Learned estimates of DFT results for materials that may not exist (not calculations):

| compound | theory | remark | form. energy [eV per atom] |
|---|---|---|---|
| non-crystalline Ga$_{21.2}$Si$_{18.8}$O$_{40.8}$N$_{19.2}$ | ML-r2SCAN | a learned potential made the glass | -2.00 |
| amorphous Ta37V32Si31 oxynitride with 31% N | ML-r2SCAN | a learned potential made the glass | -2.21 |
| non-crystalline Si$_{33.3}$Ta$_{3.3}$O$_{40.6}$N$_{22.8}$ | ML-r2SCAN | a learned potential made the glass | -2.12 |
| amorphous As31Sb8Si13Te48 | ML-r2SCAN+D3 | a learned potential made the glass | 0.07 |
| non-crystalline Si-Al-Y-O (cation ratio Si:Al:Y = 71:16:13) | ML-r2SCAN | a learned potential made the glass | -3.05 |
| non-crystalline Si$_{32.9}$Ti$_{2.9}$O$_{49.4}$N$_{14.8}$ | ML-r2SCAN | a learned potential made the glass | -2.42 |
| amorphous Te27Ge12S61 | ML-r2SCAN+D3 | a learned potential made the glass | -0.06 |
| non-crystalline Ga-Al-Ta-O (cation ratio Ga:Al:Ta = 66:19:15) | ML-r2SCAN | a learned potential made the glass | -2.54 |